Surrogate-model predictions

Calculations on a hexagonal chromium aluminum carbide (0001)/cubic yttrium monoselenide (100) stack with ML-r2SCAN+rVV10 yield an ideal work of separation of 2.1 J/m².

With ML-r2SCAN+rVV10, we obtain for a monoclinic Pd₅B₂ (100)/hafnium oxide (010) (Pbca) stack (remark: this method failed a lab check: work of separation) an ideal work of separation of 1.7 J/m².

Calculations on a B2 PrMg (100)/cubic niobium nitride (100) stack with ML-r2SCAN+rVV10 yield an ideal work of separation of 2.1 J/m².

With ML-r2SCAN+rVV10, we obtain for a ruthenium aluminide (110) coating on tungsten disilicide (101) (molybdenum disilicide type) (remark: this method has passed no lab check, and failed one on pairs that react) an ideal work of separation of 4 J/m².

With ML-r2SCAN+rVV10, we obtain for Fm-3m HfO2(111) on P-3m1 La2O2S(0001) an ideal work of separation of 1 J/m².

With ML-r2SCAN+rVV10, we obtain for a tetragonal Nb₃B₂ (100)/tantalum nitride (101̄0) (P6̄m2) stack an ideal work of separation of 3.3 J/m².

With ML-r2SCAN+rVV10, we obtain for a hexagonal cadmium (0001)/monoclinic strontium dialuminate (001) stack (remark: this method failed a lab check: work of separation) an ideal work of separation of 0.7 J/m².

Calculations on a cubic LuPd (100)/hexagonal vanadium aluminum carbide (0001) stack with ML-r2SCAN+rVV10 yield an ideal work of separation of 3.7 J/m².

Calculations on Pm-3m ScPt(110) on I41/amd ScVO4(101) with ML-r2SCAN+rVV10 (remark: this method failed a lab check: work of separation) yield an ideal work of separation of 1.9 J/m².

Calculations on a hexagonal tungsten carbide (112̄0)/CsCl-type SmRh (111) stack with ML-r2SCAN+rVV10 yield an ideal work of separation of 3.9 J/m².

With ML-r2SCAN+rVV10, we obtain for a fcc gold (111)/monoclinic scandium niobate (110) stack (remark: this method failed a lab check: work of separation) an ideal work of separation of 0.6 J/m².

With ML-r2SCAN+rVV10, we obtain for a cubic barium stannate (100)/trigonal calcium magnesium nitride (0001) stack an ideal work of separation of 2.3 J/m².